Estimates from a network trained on simulations for materials that may not exist

I-42m Ag2ZnSnS4(001) grown on Pnma GeSe(100) by ML-r2SCAN+rVV10 (remark: this method failed a lab check) => ideal work of separation 0.47 J/m2